Approximate values from a learned model for possibly hypothetical materials

[ML-r2SCAN] Mn2FeAl8 in Cmcm: predicted band gap = 0.00 eV
[ML-r2SCAN with HSE06's shift] amorphous P90Al10 oxide (remark: a learned potential made the glass; this method failed a lab check): predicted Tauc gap = 7.45 eV
[ML-r2SCAN] Be2V2O7 in C2/c, (11-1) surface: ionization energy = 8.24 eV
[ML-r2SCAN] TiSi–a-HfO2 interface (remark: a learned potential made the glass): unrelaxed work of separation = 2.34 J/m²
[ML-r2SCAN] Gd3TmO6 in Cmc2_1: hole mass = 2.88 m_e
[ML-r2SCAN on a learned potential's paths] orthorhombic yttrium indium oxide, O vacancy (V_O) diffusion, ion charge: -2, path: the easiest: migration barrier = 0.46 eV
[ML-r2SCAN, quasi-harmonic to first order] sodium cyanate in R3m: mean linear thermal expansion at 300 K by r2SCAN = 28.3 10⁻⁶/K
[ML-r2SCAN+rVV10 with HSE06 band edges] Mg (0001) on top of rutile-structured MgF2 (110): electron barrier = 1.96 eV
[ML-r2SCAN] AuPd7 in P4/mmm: shear modulus = 48.8 GPa
[ML-r2SCAN+rVV10 with HSE06 band edges] P-4m2 InGaP2(112) [zincblende (110)] on F-43m CdS(110): valence offset (film less substrate) = 1.08 eV
[ML-r2SCAN+rVV10 with HSE06 band edges] film of SrS2 (112) [I4/mcm] on MgO (100) [Fm-3m]: valence offset (film less substrate) = 2.50 eV
[an ML model of a dielectric-dependent hybrid + spin-orbit coupling] β-Ga2O3/β-(Al0.625Ga0.375)2O3, (001) orientation, at the in-plane lattice constant of β-Ga2O3 (remark: this method failed a lab check): electron barrier from the first layer into the second = 1.09 eV
[ML-HSE06] Zn2Ni(PO4)2 in P-1: electronic permittivity = 2.95
[ML-r2SCAN+rVV10] TaNi3 (010) [Pmmn] on top of CuInSe2 (101) [I-42d] (remark: this method failed a lab check): work of separation = 2.51 J/m²
[ML-r2SCAN+rVV10] TlLaSe2 in R-3m, (0001) surface: ionization energy = 4.59 eV
[ML-r2SCAN] Mo3PtB4 in Pm, (11-2) face: surface energy = 2.22 J/m2
[ML-r2SCAN] Nd3MnCo2Si6As7O3 in P4mm: plasma frequency = 2.31 eV
[ML-r2SCAN] Mg12Al5Ni8Ru15 in R3: plasma frequency = 2.38 eV
[an ML model of the study of a defect (r2SCAN, against HSE06's band edges)] Bi2MoO6 in Aea2, substitutional vanadium on the Bi site (remark: further charges may be stable): defect's formation energy in mid-gap, under the growth that favours it = 0.48 eV
[ML-r2SCAN] Rh in Fm-3m, dilute Sb solute: heat of solution from its element = -0.50 eV
[ML-PBEsol] Zr5Ge3N in P6_3/mcm, (11-22) face: work function = 3.72 eV
[ML-r2SCAN+rVV10] TlRe3S4Cl2 in P-1: hole mass = 3.3 m_e
[ML-r2SCAN] CsAl10V2Pd10 in P-43m, neutral Cs-site vacancy (v_Cs), Cs-rich conditions: defect formation energy = 1.30 eV
[ML-r2SCAN+U] ordered Sr0.25Ca1.75Fe2O5 in R-3: hole mass = 1.82 m_e